Machine-learning estimates, not calculations

- cubic Cu3TaS4(110)/rhombohedral ZnPtF6(01-12) interface: surrogate r2SCAN+rVV10 work of separation 0.65 J/m²
- P4/mmm TiAl(101) on P4mm BaTiO3(100): surrogate r2SCAN+rVV10 (remark: this method failed a lab check: work of separation) work of separation 2.24 J/m²
- tetragonal MnAl(001)/TiO2(101) (P42/mnm) interface: surrogate r2SCAN+rVV10 (remark: this method failed a lab check: work of separation) work of separation 1.98 J/m²
- cubic Ti3AlC(110)/cubic LiZn(100) interface: surrogate r2SCAN+rVV10 work of separation 2.81 J/m²
- cubic ZrMo2(100)/cubic Al(100) interface: surrogate r2SCAN+rVV10 work of separation 4.09 J/m²
- tetragonal Bi2O2Te(103)/tetragonal LaOF(100) interface: surrogate r2SCAN+rVV10 work of separation 0.7 J/m²
- I41/amd Sn(101) on P42/mnm MgH2(100): surrogate r2SCAN+rVV10 (remark: this method failed a lab check: work of separation) work of separation 0.36 J/m²
- Sc(0001) on BN(110) (zinc blende structure): surrogate r2SCAN+rVV10 (remark: this method failed its lab check) work of separation 2.6 J/m²